Neural-network predictions

KAg4F7 (space group P1); ML-r²SCAN; electron effective mass mn* (density of states): 11 m0
Cs2NaCr2CuS3 (space group Pca21); ML-r2SCAN+rVV10; electron effective mass mn* (density of states): 2.7 m0
RbPdScO3 (space group Cmcm); ML-r2SCAN+rVV10; electron effective mass mn* (density of states): 6 m0
ZnCo4HgS8 (space group R-3m); ML-r²SCAN; electron effective mass mn* (density of states): 1.6 m0